ML-r2SCAN+U gives Cu3ZnGd2Li2F16 (space group R3m, #160) a compression modulus of 78 GPa. ML-r2SCAN meta-GGA predicts that the (0001) surface of HfTi2Sr3Al2O9N2 (space group P3) has a surface formation energy of 1.3 J/m2. ML-HSEsol predicts that Li2CaIrO2 (space group Fmmm) has a formation enthalpy of -1.7 eV per atom. ML-r2SCAN meta-GGA predicts that amorphous Sc oxynitride with 37% N (remark: a learned potential made the glass) has a formation energy per atom of -2.6 eV per atom. ML-r2SCAN meta-GGA predicts that Pt3Mo5BiLiO20 (space group C2/m, #12) (temperature: 300) has a Tr(κ_L)/3 of the isotopically pure material at 300 K (BTE, r2SCAN functional) of 1.7 W/(m K). ML-r2SCAN meta-GGA gives Pd16GeBi7 (space group I4/mmm, #139) a formation enthalpy of -0.2 eV per atom. ML-r2SCAN+rVV10 predicts that the (011) facet of Zn8Te3Se3O2 (space group P1, #1) has an E_vac − E_VBM of 5.8 eV. ML-r2SCAN meta-GGA predicts that GaB3O6 (space group P2_1/m, #11) has a formation enthalpy of -2.4 eV per atom. ML-r2SCAN with HSE06 band edges gives Fe3Pt on AlAs(001) (remark: this method failed a lab check) an electron Schottky barrier of 0.9 eV. ML-r2SCAN meta-GGA predicts that Pb2Ag2ZnRb2F10 (space group Pm, #6) has an optical permittivity ε_opt of 2.8. ML-r2SCAN and HSE06 predicts that Yb2Si2O7 (space group C2, #5) has a static k value of 9. ML-r2SCAN meta-GGA predicts that the (101) facet of Hf4TiC4 (space group C2/m, #12) has a surface formation energy of 2.1 J/m2. ML-r2SCAN+rVV10 gives the (110) surface of Sc3NiC4 (space group Immm) a surface formation energy of 1.9 J/m2. ML-r2SCAN with HSE06 band edges predicts that V on Nb's site in NbO(AsO4) (space group P4/n) (in the growth that favours it most) (remark: further charges may be stable) has a defect formation enthalpy with the Fermi energy at midgap of 0.5 eV. ML-r2SCAN meta-GGA predicts that the (100) surface of NbPdTe5 (space group Pmma) has a ΔE_O* (r2SCAN) of 1.5 eV. an ML model of the study of a defect (r2SCAN, against HSE06's band edges) predicts that La on In's site in In6MoO12 (space group R-3) (remark: further charges may be stable) has an E_f(defect) at E_F = (E_V + E_C)/2 for the most favorable chemical potentials of 0.9 eV. ML-r2SCAN+rVV10 predicts that La2TaVS8 (space group P4mm) has a predicted energy band gap of 0.1 eV. ML-r2SCAN meta-GGA gives W10RhIrV12 (space group Immm, #71) a ħω_p of 5.1 eV. ML-HSE06 hybrid DFT predicts that Ti4K5O6Br9 (space group P6_3/mmc, #194) has a predicted energy band gap of 3.2 eV. ML-r2SCAN meta-GGA predicts that WCdBa2O6 (space group C2/m, #12) has a shear elastic modulus of 43 GPa. ML-r2SCAN, with HSE06's ε∞ predicts that Hf3ThY6Rb2O18 (space group P2_1/m, #11) has a static k value of 14. ML-r2SCAN+rVV10 gives a neutral S vacancy in Ga2CaS4 (space group Fddd, #70) (S-rich) an E_form of 3.1 eV. ML-r2SCAN+rVV10 predicts that Pt2Pd4Cu2La12Sr (space group P4_2/mnm, #136) has a predicted energy band gap of 0.0 eV. ML-r2SCAN+rVV10 gives RhMgKCl6 (space group P312, #149) an average electron effective mass of 9 m0. ML-r2SCAN meta-GGA gives a neutral O vacancy in TaZnSr2O6 (space group I4/m, #87) (O-rich) an E_form of -0.2 eV. ML-r2SCAN meta-GGA predicts that RbSmF4 (space group P-1) has a hole mass of 16 m0. ML-r2SCAN meta-GGA predicts that amorphous Ge14Sb16Se56S14 (remark: a learned potential made the glass) has a DC dielectric constant of 13. ML-r2SCAN meta-GGA gives Sr3Al18Si2Pd9 (space group P4/mmm) a formation enthalpy of -0.7 eV per atom. ML-r2SCAN meta-GGA predicts that Cu8SnNb3 (space group R3m, #160) has a compression modulus of 171 GPa. ML-r2SCAN with HSE06 band edges predicts that Li on In's site in Li2InAlS4 (space group I-4) (in the growth that favours it most) (remark: further charges may be stable) has a defect formation enthalpy with the Fermi energy at midgap of 1.5 eV. ML-r2SCAN meta-GGA predicts that the (110) facet of kiddcreekite (WSnCu6S8) has an E_vac − E_VBM of 5.0 eV. ML-r2SCAN+rVV10 with HSE06 band edges predicts that rhombohedral YOF (01-12) on pyroxene-type BiGaO3 (010), lattice match 4 has a band offset VBM(film) − VBM(substrate) of -2.2 eV.